These calculated values have been blurred a little, so none is exact

approximate HSE06 run on 2H-WSe2, 1NN complex of a vacancy left by a missing W atom with one Nb atom in place of a host W atom finished: binding energy (positive if they attract) (Nb_W(-1) + v_W(0) → Nb_W–v_W(-1)) = 0.36 eV
approximate HSE06 run on wurtzite ZnO, vacant O site as a nearest neighbour of the F_O substitutional defect finished: association energy for F_O(+1) + v_O(+2) → F_O–v_O(+3) = -0.33 eV
approximate HSE06 run on monoclinic HfO2, 1NN complex of the Sr-on-Hf substitution with the Ba-on-Hf substitution finished: complex binding energy for total charge -4 = -0.63 eV
approximate HSE06 run on Si-I, substitutional arsenic on the silicon sublattice next to substitutional carbon on the silicon sublattice finished: binding energy with pair and constituents neutral = 0.23 eV
approximate HSE06 run on diamond-cubic Ge, P at a Ge site next to a F interstitial finished: binding energy with the Fermi level at mid-gap = 0.56 eV
approximate HSE06 run on sinoite (Si2N2O), Al_Si-H_i pair finished: binding energy of the complex formed via Al_Si(0) + H_i(+1) → Al_Si–H_i(+1) = 0.24 eV
approximate HSE06 run on alpha-quartz GeO2 in P3121, complex of Al substituting for Ge and a V_O vacancy finished: neutral-state association energy = 2.06 eV
approximate HSE06 run on 4H-SiC, Cl on C's site next to P on C's site (remark: Cl_C–P_C(+4) may not be converged) finished: binding energy at E_F = the valence band's top = -1.16 eV
approximate HSE06 run on bixbyite In2O3, interstitial O in the first coordination shell of a single Mo atom replacing In finished: binding energy (positive if they attract) (Mo_In(+3) + O_i(0) → Mo_In–O_i(+3)) = 1.07 eV
approximate HSE06 run on β-Ga2O3, complex of carbon at an oxygen site and sulfur substituting for oxygen finished: binding energy (positive if they attract) (C_O(0) + S_O(0) → C_O–S_O(0)) = 1.79 eV
approximate HSE06 run on zinc-blende CdTe in F-43m, Cl substituting for Te next to a Cd vacancy finished: binding energy of the +1 complex = 0.75 eV
approximate HSE06 run on h-BN in P63/mmc, nearest-neighbor pair of silicon substituting for boron and boron substituting for nitrogen finished: charge-conserving binding energy for B_N(0) + Si_B(+1) → B_N–Si_B(+1) = 0.67 eV
approximate HSE06 run on zinc-blende ZnSe in F-43m, complex of an Al_Zn substitution and a vacant Se site (remark: the host may rearrange around Al_Zn–v_Se(-1)) finished: binding energy with the Fermi level at the conduction band's bottom = 0.59 eV
approximate HSE06 run on Hf0.5Zr0.5O2 in hafnia's polar orthorhombic form, with Hf and Zr in alternate (001) planes, Sr_Hf-V_O complex finished: charge-conserving binding energy for Sr_Hf(-2) + v_O(+2) → Sr_Hf–v_O(0) = 2.24 eV
approximate HSE06 run on zinc-blende GaAs, complex of the O-on-As substitution and the H interstitial at nearest-neighbour separation finished: binding energy (positive if they attract) (O_As(+1) + H_i(+1) → O_As–H_i(+2)) = 1.14 eV
approximate HSE06 run on cubic Sc2O3 in Ia-3, Si on the Sc sublattice paired with Si at a site normally held by Sc at nearest-neighbour distance finished: binding energy of the complex formed via Si_Sc(-1) + Si_Sc(-1) → Si_Sc–Si_Sc(-2) = 0.4 eV